# Output of a DFT surrogate for possibly hypothetical materials (not calculations)

Crystal  Symmetry  Functional  Result
Au3Rb3Te2  R-3m  ML-r2SCAN+rVV10 shifted to the HSE06 gap  predicted offset of the absorption onset above the band gap 0.154 eV
Ba2BeCu4Pd2  P-42m  ML-r2SCAN meta-GGA  interband contribution to ε_2 at 5 eV 4.24